Rough figures, taken from calculations and perturbed at random

Formula & Space group & Case & Method & Remark & Result \\
\hline
4H-SiC & - & complex of Mg at a Si site and substitutional P on the C sublattice & approximate HSE06 & - & transition level above valence band (+1/0) 0.52 eV \\
β-Ga2O3 & - & Pd(i) [0] & approximate r2SCAN & - & hopping barrier for long-range diffusion (along [0 1 0]) 0.64 eV \\
alpha-quartz SiO2 & - & nearest-neighbour configuration of C at a site normally held by O and As occupying one Si site & approximate HSE06 & As_Si–C_O(+1) can rearrange into a lower defect; As_Si–C_O can rearrange into a lower defect; the host may rearrange around As_Si–C_O(+2) & transition level above valence band (+2/+1) 0.3 eV \\
monoclinic ZrO2 & P21/c & nearest-neighbor pair of germanium substituting for zirconium and germanium on the zirconium site & approximate HSE06 & - & complex binding energy with E_F at mid-gap 0.66 eV \\